## amorphous Ge14Se63Te23
ML-r2SCAN+D3 results
remark: a learned potential made the glass
formation energy: -0.03 eV/atom

## amorphous Ga2O3-TiO2 (39.9 mol% Ga2O3, balance TiO2)
ML-r2SCAN+rVV10 results
remark: a learned potential made the glass
mass density ρm: 4.56 g/cm^3

## trigonal Cu2N3O3F7 in P312, no. 149
ML-r2SCAN+rVV10 results
compression modulus: 32.3 GPa

## Ca22AsP14 in P-3m1
ML-PBEsol results
resistivity ρ at 300 K: 120 μΩ·cm

## fcc Cu (100) deposited on cubic GaAs (111)B
ML-r2SCAN+rVV10 with HSE06 band edges results
remark: this method failed a lab check
Schottky barrier to the conduction band: 0.91 eV

## monoclinic calcium bismuth vanadium oxide (CaBi2V2O9) in C2/m, no. 12
ML-r²SCAN results
heat of formation: -2.31 eV/atom

## Li2SrSn2Te4 in R-3m, neutral Li vacancy, Li-rich
ML-r²SCAN results
energy of formation: 1.92 eV

## rhombohedral Mg4Sb3Te5 in R3, no. 146
ML-r²SCAN results
heat of formation: -0.62 eV/atom

## I dissolved in Ru at 750 K
ML-r²SCAN results
segregation free energy at grain boundaries (ΔF_seg): -1.42 eV

## rhombohedral lutetium copper iron oxide (Lu2CuFeO5) in R3m, no. 160
ML-r2SCAN+U results
remark: without LO-TO splitting
top zone-centre optical mode: 700 cm-1

## IrO2 (110) contact to 1L PtTe2
ML-r2SCAN+rVV10 results
unrelaxed work of adhesion: 1.19 J m⁻²

## BY2O4 in Cmcm
ML-r²SCAN results
heat of formation: -3.27 eV/atom

## Ni3Te2Mo4O21 in Cmc21
ML-r2SCAN+U results
compression modulus: 72 GPa

## trigonal lanthanum scandium titanium oxide (LaScTiO5) in P-3m1, no. 164
ML-r²SCAN results
optical permittivity ε_opt: 4.67

## orthorhombic MgTe2O5 (110) grown on trigonal SiO2 (01-11), fit 2
ML-r2SCAN+rVV10 results
remark: this method failed a lab check
separation work: 1.74 J m⁻²

## rhombohedral La4Ge3S12 in R3c, no. 161
ML-HSE06 results
optical permittivity ε_opt: 6.29

## bilayer Zr2AsTe2
ML-r2SCAN+rVV10 results
remark: this method failed a lab check
interfacial work of separation: 0.359 J m⁻²

## ScGa2 in Fm-3m, Sc and Ga on each other's sites, charge: 0
ML-r²SCAN results
ΔE for site exchange of a nearby atom pair: 2.39 eV

## rhombohedral ordered Sn0.25Si0.75Te in R3m, no. 160
ML-HSE06+SOC results
effective mass of holes: 0.124 m_0

## orthorhombic nickel barium oxide (NiBa11O24) in Pmmn, no. 59
ML-r2SCAN+U results
predicted E_gap: 1.26 eV

## Fe2Ni9Cu in P4/mmm
ML-r²SCAN results
plasma frequency: 5.89 eV

## a-SiO2/a-HfO2 (oxide layer: 75% Cs + 25% Mo)
ML-r²SCAN results
remark: a learned potential made the glass; this method failed a lab check; the HfO2 is largely crystalline
ΔVT: -1.741 V

## BiNbO4 in C2/c
ML-r2SCAN+rVV10 results
predicted E_gap: 2.96 eV

## amorphous S oxynitride with 32% N
an ML model of a learned potential results
ρ_mass: 3.05 g/cm^3

## GaN (000-1) with a Zr3Cu4Si2 overlayer
ML-r²SCAN results
interface energy: -0.40 J m⁻²

## junction between In0.3125Al0.3125Ga0.375As0.4375Sb0.5625 and Al0.8125Ga0.1875As0.3125Sb0.6875, pseudomorphic on AlAs0.25Sb0.75(001)
ML-HSE06+SOC results
remark: this method failed a lab check
valence band step from Al0.8125Ga0.1875As0.3125Sb0.6875 to In0.3125Al0.3125Ga0.375As0.4375Sb0.5625: 0.15 eV

## orthorhombic AlSbSe3 in Pnma, no. 62
ML-r2SCAN+rVV10 and PBEsol+U results
optical permittivity ε_opt: 9.2

## InAs (110) with a MoNi3 overlayer
ML-r²SCAN results
interface energy: 0.90 J m⁻²

## hexagonal aluminum iodate in P63, no. 173
ML-HSE06 with spin-orbit coupling where it matters, over all directions results
average electron effective mass: 1.18 m_0

## amorphous Lu0.6La0.4O1.5 on 4H-SiC
ML-r2SCAN with hybrid band edges results
remark: a learned potential made the glass; this method failed a lab check
electron barrier height: 0.06 eV

## trigonal InNaSiF6 in P312, no. 149
ML-r²SCAN results
effective mass of holes: 1.97 m_0

## orthorhombic yttrium ruthenium oxide (Y2RuO5) in Pnma, no. 62
ML-HSE06 results
predicted E_gap: 1.91 eV